Estimated by a model fitted to DFT

formula; method; remark; work of separation [J/m²]
Sr₂Nb₅O₉(001) (P4/mmm)/Ho(10-11) (P6₃/mmc) interface; ML-estimated r²SCAN+rVV10; -; 2.41
Y₃Ge₅(011) (Fdd2)/LaPt₂(100) (Fd-3m) interface; ML-estimated r²SCAN+rVV10; -; 2.72
Nb₃S₄(10-10) (P6₃/m)/CuAlSe₂(110) (I-42d) interface; ML-estimated r²SCAN+rVV10; this method failed a lab check: work of separation; 0.92
P63/mmc Ti2GaC(0001) on P-62m SrAs(10-10); ML-estimated r²SCAN+rVV10; this method failed a lab check: work of separation; 2.45
Pd(001) on IrSi(011) (MnP structure); ML-estimated r²SCAN+rVV10; this method has passed no lab check, and failed one on pairs that react; 3.74
Pa(110) (I4/mmm)/TiIr₃(100) (Pm-3m) interface; ML-estimated r²SCAN+rVV10; -; 6.28
YGe₃(010) (Cmcm)/CaZn₂P₂(0001) (P-3m1) interface; ML-estimated r²SCAN+rVV10; this method failed a lab check: work of separation; 1.43
Pt(111) (Fm-3m)/Y₅Ge₃(10-10) (P6₃/mcm) interface; ML-estimated r²SCAN+rVV10; -; 4.42
InF₃(10-14) (R-3c)/MgSiN₂(010) (Pna2₁) interface; ML-estimated r²SCAN+rVV10; -; 2.6
HgF₂(110) (Fm-3m)/TlAlF₄(001) (P4/mmm) interface; ML-estimated r²SCAN+rVV10; -; 0.36
Sn(101) (I4₁/amd)/MgF₂(110) (P4₂/mnm) interface; ML-estimated r²SCAN+rVV10; this method failed a lab check: work of separation; 0.37
SrHg(110) (Pm-3m)/Cu₃TaSe₄(110) (P-43m) interface; ML-estimated r²SCAN+rVV10; this method failed a lab check: work of separation; 1.24
Fm-3m Al(110) on R-3m TlBiS2(10-14); ML-estimated r²SCAN+rVV10; this method failed a lab check: work of separation; 1.01
Re(0001) on NiSi(011) (MnP structure); ML-estimated r²SCAN+rVV10; this method has passed no lab check, and failed one on pairs that react; 4.07
P-6m2 MoP(10-10) on Fd-3m Ag2MoO4(110); ML-estimated r²SCAN+rVV10; this method failed a lab check: work of separation; 1.39
Mo(100) (Im-3m)/TiTe₂(0001) (P-3m1) interface; ML-estimated r²SCAN+rVV10; -; 2.26
Zr(10-11) (P6₃/mmc)/ZnSe(110) (F-43m) interface; ML-estimated r²SCAN+rVV10; this method failed a lab check: work of separation; 2.24
LaAlO₃(01-12) (R-3c)/BiO₂(100) (C2/c) interface; ML-estimated r²SCAN+rVV10; -; 2.47
TmMg(100) (Pm-3m)/Ta(110) (Im-3m) interface; ML-estimated r²SCAN+rVV10; -; 3.03
Sb(0001) on top of TaSi₂(0001); ML-estimated r²SCAN+rVV10; this method has passed no lab check, and failed one on pairs that react; 1.22
YbSi₂(11-20) (P6/mmm)/Nb₃B₄(001) (Immm) interface; ML-estimated r²SCAN+rVV10; -; 3.2
Y₂C₃(100) (I-43d)/TbZn(100) (Pm-3m) interface; ML-estimated r²SCAN+rVV10; -; 2.83
Y₂C(0001) (R-3m)/FeAl₃Si₂(001) (Pbcn) interface; ML-estimated r²SCAN+rVV10; -; 2.68
Zn(0001) on HfO2(210) (polar orthorhombic hafnia structure); ML-estimated r²SCAN+rVV10; this method failed a lab check: a work of adhesion's change between two substrates; 0.83
Nb₂C(011) (Pnma)/YGe₃(010) (Cmcm) interface; ML-estimated r²SCAN+rVV10; -; 3.04
Ta(110) (Im-3m)/ThP(100) (Fm-3m) interface; ML-estimated r²SCAN+rVV10; -; 2.74
CoGa₃(001) (P4₂/mnm)/InP(100) (F-43m) interface; ML-estimated r²SCAN+rVV10; this method failed a lab check: work of separation; 2.64
P4/mmm TiAl(101) on Pm-3n V3Sn(100); ML-estimated r²SCAN+rVV10; -; 3.58
PrPt₂(110) (Fd-3m)/CoGe₂(201) (Cmce) interface; ML-estimated r²SCAN+rVV10; -; 2.93
ErMg(111) (Pm-3m)/CeO₂(110) (Fm-3m) interface; ML-estimated r²SCAN+rVV10; this method failed a lab check: work of separation; 2.55
Sc₂C(0001) (P-3m1)/NdS(100) (Fm-3m) interface; ML-estimated r²SCAN+rVV10; -; 1.41
TiAlN₂(001) (P4/mmm) [rock salt (100)]/Bi(01-12) (R-3m) interface; ML-estimated r²SCAN+rVV10; -; 1.21